Machine-learning estimates, not calculations

At the ML-predicted HSE06 level, Sc at a Si site paired with an O atom at an interstitial site in 4H-SiC shows a complex binding energy with E_F at mid-gap of 0.73 eV.

At the surrogate HSE06 level, Ti substituting for Hf paired with a W_Hf substitution in monoclinic HfO2 (space group P21/c) shows a stabilization energy of the pair in Ti_Hf(0) + W_Hf(0) → Ti_Hf–W_Hf(0) of 0.12 eV.

According to ML-HSE06, F migration by the vacancy mechanism in ZnTe (space group F-43m) (zinc-blende, on Te's site, paired with a vacancy of Te, charge +1) has a kinetic barrier to long-range diffusion of 2.04 eV.

According to ML-predicted HSE06, La occupying one Zr site and the As_O substitutional defect side by side in HfZrO4 (space group Pc) (an ordered alloy) has a binding energy (positive if they attract) (As_O(+5) + La_Zr(-1) → As_O–La_Zr(+4)) of 1.25 eV.

At the estimated HSE06 level, a nearest-neighbor pair of Zn in place of one Si atom and an In atom occupying a Si site in diamond cubic Si (space group Fd-3m) shows a binding energy, neutral complex from neutral partners of 1.47 eV.

At the ML-HSE06 level, the Sr_Zr-O_i complex in monoclinic ZrO2 (remark: shallow levels aren't counted) shows a thermodynamic -2/-4 level above the valence band of 2.86 eV.

At the ML-HSE06 level, Zn at a site normally held by Ga with Ag substituting for Ga as its nearest neighbour in zinc-blende GaAs shows an energy released by the reaction Ag_Ga(-2) + Zn_Ga(-1) → Ag_Ga–Zn_Ga(-3) of -0.58 eV.

According to ML-estimated HSE06, substitutional S on the O sublattice paired with interstitial F in α-quartz SiO2 has a reaction energy gain for S_O(+1) + F_i(+1) → S_O–F_i(+2) of 2.76 eV.

At the ML-predicted HSE06 level, an Y_Ga substitution next to a Fe_i interstitial in wurtzite GaN shows a fixed-charge binding energy (q = +2) of 0.28 eV.

According to ML-estimated HSE06, the Fe interstitial paired with Sr substituting for Mg at nearest-neighbour distance in MgO (space group Fm-3m) (remark: shallow levels aren't counted) has a E(+2/+1) − E_VBM of 2.72 eV.

According to ML-HSE06, the Ag_Ga-Cl_O pair in beta-Ga2O3 (space group C2/m) has a E_B (neutral) of 3.74 eV.

According to ML-HSE06, Pt on C's site next to interstitial Cu in diamond (C) has a binding energy (positive if they attract) (Fermi level at mid-gap) of 2.33 eV.